At the ML-r²SCAN+rVV10 with HSE06 band edges level, 1L-PdS2 in contact with AuAl2(111) (remark: this method failed a lab check) shows an electron injection barrier of 0.65 eV.
At the ML-r²SCAN+U level, a neutral Te vacancy in VTeO4 (Cmmm) (Te-rich) shows a defect formation enthalpy ΔHf of 2.14 eV.
According to ML-r²SCAN+rVV10, TbZn(111)/SnO2(100), lattice match 2 (remark: this method failed a lab check) has a work of separation per unit area of 3.92 J/m2.
At the ML-DFT-r2SCAN level, the (0001) surface of Hf2In2N (P63/mmc) shows a γ_surf of 0.81 J/m2.